Learned estimates of DFT results for possibly hypothetical materials (not calculations)

At the ML-r2SCAN+rVV10 level, Cs2SiNbTe4 (No. 70) shows a predicted electronic band gap of 0.7 eV.